Estimates, from a fitted model

Columns: ML-estimated high-frequency relative permittivity; ML-estimated atomic volume Ω [Å³]
YRuO3 is 6.7 11.47
Al0.9In0.1N is 4.34 10.90
Sr2HIBr2 is 3.85 28.0
Al0.26Ga0.74N is 4.80 11.20
Na4Si7Bi4O22 is 3.29 13.18
LiCo2GeF10 is 2.11 11.99
Hg3Bi4Se3S6 is 13.3 25.5
As3NbO7 (P-1) is 4.28 14.71
SiP12Ru4 is 16.4 14.93
SeI4 is 8.1 40.2
K0.94Li0.06NiF3 is 2.14 12.86
P0.9958S0.0042 is 9.6 20.0
SnCl4 (tin tetrachloride) is 2.90 31.7
MgCr2Se4 is 7.4 21.6
KZn4Sb3 is 12.4 26.1
AgAl0.3Ga0.7O2 is 5.2 11.91
AlTlS2 is 6.0 24.1